Neural-network predictions for real and hypothetical materials.

Compound  Symmetry  System  Functional  Result
AgNbO3  Pnma  at 300 K  ML-DFT-r2SCAN  kL (no isotope scattering) 2.4 W/(m·K)
LaScIn2Se6  #156  at 300 K  ML-r2SCAN+rVV10  kL (no isotope scattering) 2.8 W/(m·K)
Sr4MgZnB4O12  P-1  at 300 K  ML-r2SCAN+U  kL (no isotope scattering) 2.4 W/(m·K)
Sr6N2Te3  R-3c  temperature: 300  ML-r2SCAN+rVV10  average LTC at 300 K excluding isotope scattering, from r2SCAN Boltzmann transport calculations 1.7 W/(m·K)
Zr3Ge2MoO12  I41md  at 300 K  ML-DFT-r2SCAN  kL (no isotope scattering) 7 W/(m·K)
Y2HgThO6  #166  temperature: 300  ML-DFT-r2SCAN  average LTC at 300 K excluding isotope scattering, from r2SCAN Boltzmann transport calculations 8 W/(m·K)
Be2HfGeAs4  #82  -  ML-DFT-r2SCAN  average LTC at 300 K excluding isotope scattering, from r2SCAN Boltzmann transport calculations 19 W/(m·K)
Ag2ScInS4  #10  at 300 K  ML-r2SCAN+rVV10  kL (no isotope scattering) 1.2 W/(m·K)